Machine-learning estimates, not calculations

Task: estimate the estimated r2SCAN+rVV10 result for Ru(0001) on PdSi(011) (MnP structure) (remark: this method has passed no lab check, and failed one on pairs that react).
Answer: work of separation 3.87 J/m²

Task: estimate the estimated r2SCAN+rVV10 result for NbN(10-11) [P-6m2] on BaTe3(101) [P-421m] (remark: this method failed a lab check: work of separation).
Answer: work of separation 2.54 J/m²

Q: What does estimated r2SCAN+rVV10 give for Zr2InN(0001) [P63/mmc] on Ga(001) [Cmce]?
A: The work of separation is 3.59 J/m².

Q: What does estimated r2SCAN+rVV10 give for HfS2(0001) [P-3m1] on YSF(0001) [P63/mmc]?
A: The work of separation is 0.23 J/m².

Q: What does estimated r2SCAN+rVV10 give for PrH2(110) [Fm-3m] on BaGeO3(001) [P212121] (remark: this method failed a lab check: work of separation)?
A: The work of separation is 0.94 J/m².

Q: What does estimated r2SCAN+rVV10 give for R-3m Bi(0001) on F-43m AlAs(111)B (remark: this method failed a lab check: work of separation)?
A: The work of separation is 0.61 J/m².

Q: What does estimated r2SCAN+rVV10 give for Cd(0001) bonded to LaGaO3(120) (remark: this method failed a lab check: a work of adhesion's change between two substrates)?
A: The work of separation is 0.6 J/m².

Task: estimate the estimated r2SCAN+rVV10 result for TaB2(10-11) [P6/mmm] on BaSiO3(001) [P212121] (remark: this method failed a lab check: work of separation).
Answer: work of separation 0.74 J/m²

Task: estimate the estimated r2SCAN+rVV10 result for TiO2(110) [P42/mnm] on TbNiSb(110) [F-43m].
Answer: work of separation 1.7 J/m²

Task: estimate the estimated r2SCAN+rVV10 result for Co(0001) [P63/mmc] on VNi3(101) [I4/mmm].
Answer: work of separation 5.05 J/m²

Task: estimate the estimated r2SCAN+rVV10 result for Zn(0001) bonded to KCl(110) (remark: this method failed a lab check: a work of adhesion's change between two substrates).
Answer: work of separation 0.37 J/m²

Task: estimate the estimated r2SCAN+rVV10 result for P4/nmm CuMnAs(001) on Pnma SrHfO3(101) (remark: this method failed a lab check: work of separation).
Answer: work of separation 1.42 J/m²

Q: What does estimated r2SCAN+rVV10 give for Fd-3m TiW(111) [bcc (111)] on Pc Ag2ZnSiS4(010) (remark: this method failed a lab check: work of separation)?
A: The work of separation is 2.34 J/m².

Task: estimate the estimated r2SCAN+rVV10 result for FeAl3Si2(001) [Pbcn] on Y2C(0001) [R-3m].
Answer: work of separation 2.69 J/m²

Q: What does estimated r2SCAN+rVV10 give for La(001) on LaB6(111) (calcium hexaboride structure) (remark: this method has passed no lab check, and failed one on pairs that react)?
A: The work of separation is 2.01 J/m².

Task: estimate the estimated r2SCAN+rVV10 result for Na(100) [Im-3m] on Ba3As2O8(0001) [R-3m] (remark: this method failed a lab check: work of separation).
Answer: work of separation 0.51 J/m²